Rough figures, taken from calculations and perturbed at random

polar orthorhombic HfO2, Y at a site normally held by Hf and one Y atom in place of a host Hf atom on neighbouring sites
functional: approximate HSE06
remark: the host may rearrange around Y_Hf–Y_Hf(+2); the host may rearrange around Y_Hf(+1)
binding energy when E_F lies at the host's own trapped hole's level: 0.38 eV